Formula  Functional  Remark  n-type Schottky barrier [eV]
hexagonal Re(10-10) contact to orthorhombic PdSe2(001)  ML-r²SCAN+rVV10 with HSE06 band edges  this method failed a lab check  0.4